Machine-learning estimates (not first-principles results):

PrSeF in P63/mmc, (10-10) surface; ML-r2SCAN; surface energy 0.63 J m-2
Ag2CuIn4F15 in P42/m, no. 84; ML-r2SCAN; E_form -2.33 eV/atom
SrNi2P2 in Immm, P and Sr on each other's sites, charge: 0; ML-r2SCAN; energy cost of swapping two nearby atoms 5.06 eV
Co7Ga2LaBa2N4 in Fmm2, no. 42; ML-HSE06; predicted band gap Eg 0.00 eV